Estimated by a model fitted to DFT

Compound	Space group	System	Method	Remark	Result
HfZrO4	Pc	complex of S replacing an O atom and a W atom occupying a Hf site, an ordered alloy	surrogate HSE06	-	pair binding energy at total charge +2 0.8 eV
Y3Al5O12	-	-1 state of the interstitial Br atom, garnet	ML-predicted r2SCAN	-	migration barrier 0.78 eV
4H-SiC	-	Re on C's site next to interstitial Be	ML-predicted HSE06	-	Fermi-level-dependent binding energy at the conduction band's bottom 1.29 eV
C	Fd-3m	interstitial Co atom with an interstitial Li atom as its nearest neighbour	estimated HSE06	shallow levels aren't counted	thermodynamic charge transition level (+2/+1) from the valence band 2.26 eV
molybdenite (MoS2)	P63/mmc	In_Mo-Ti_Mo pair	ML-predicted HSE06	-	pair binding energy for a Fermi level at the valence band's top 0.13 eV
monoclinic ZrO2	-	complex of a single Ti atom replacing Zr and the S_O substitutional defect at nearest-neighbour separation	ML-estimated HSE06	-	binding energy (positive if they attract) (S_O(0) + Ti_Zr(0) → S_O–Ti_Zr(0)) 0.64 eV
In0.5Ga0.5As, with In and Ga in alternate (001) planes (the real alloy is mostly random)	-	boron on the indium site next to a V_In vacancy	ML-estimated HSE06	shallow levels aren't counted	0/-1 ionization level above the VBM 0.09 eV
wurtzite GaN	P63mc	Ba on Ga's site next to Te on N's site	ML-predicted HSE06	-	binding energy (positive if they attract) (Ba_Ga(+1) + Te_N(+2) → Ba_Ga–Te_N(+3)) 1.13 eV
HfSiO4	I41/amd	Sc_Hf-Sr_Si complex	ML-HSE06	-	binding energy of the +2 complex 1.09 eV
baddeleyite-type HfO2	-	complex of Ti on the Hf site and the vanadium interstitial	ML-estimated HSE	-	E_b for neutral defects (positive = bound) 1.2 eV
cubic Y2O3	Ia-3	Nb on Y's site next to Sn on Y's site	ML-estimated HSE06	-	binding energy (positive if they attract) (Nb_Y(0) + Sn_Y(-1) → Nb_Y–Sn_Y(-1)) 0.34 eV
alpha-quartz SiO2	-	interstitial Cr next to interstitial K	surrogate HSE06	-	binding energy with the Fermi level at the valence band's top -1.42 eV
anatase (TiO2)	-	nearest-neighbor pair of Li replacing a Ti atom and an Ag atom occupying a Ti site	surrogate HSE06	-	fixed-charge binding energy (q = +1) 0.89 eV
zinc-blende AlAs	-	Ga on Al's site next to Re on Al's site	ML-HSE06	-	E_B (neutral) 0.07 eV
tetragonal SrTiO3	-	Ge atom occupying a Sr site beside a Ge_Sr substitution	surrogate HSE06	shallow levels aren't counted	energy of the +4/+2 transition above the valence band top 2.24 eV
zinc-blende InP	-	single W atom replacing In immediately neighbouring substitutional Ga on the P site	surrogate HSE06	shallow levels aren't counted	location of ε(0/-1) above the valence band edge 1.24 eV
SiGe, ordered as zinc blende (the real alloy is random)	-	O on Ge's site next to interstitial H	surrogate HSE06	-	binding energy (positive if they attract) (O_Ge(+1) + H_i(-1) → O_Ge–H_i(0)) 1.81 eV
litharge-type SnO	-	C substituting for O next to the Nb_Sn substitutional defect	estimated HSE06	-	binding energy (Fermi level at the valence band's top) -0.31 eV
Cu2O	-	Ti on interstitial sites in charge state +1, cuprite	surrogate r2SCAN	-	long-range migration barrier 0.69 eV
MgO	Fm-3m	complex of La in place of one Mg atom and a missing O atom	ML-HSE06	shallow levels aren't counted	+3/+2 level below the conduction band minimum 4.59 eV
hexagonal La2O3	P-3m1	Mg_La-V_O pair	surrogate HSE06	-	binding energy (attraction positive) for Mg_La(-1) + v_O(+1) → Mg_La–v_O(0) 0.37 eV
silicon	-	Na_i defect in the first coordination shell of As on the Si sublattice	surrogate HSE06	shallow levels aren't counted	transition level above valence band (+2/0) 0.87 eV
β-Si3N4	-	Ge-on-Si substitution immediately neighbouring Ga at a site normally held by N	ML-HSE06	shallow levels aren't counted	thermodynamic +4/+3 level above the valence band 0.04 eV
corundum (Al2O3)	-	Be on the Al sublattice next to a single H interstitial	ML-estimated HSE06	-	equilibrium binding energy at the conduction band's bottom -0.3 eV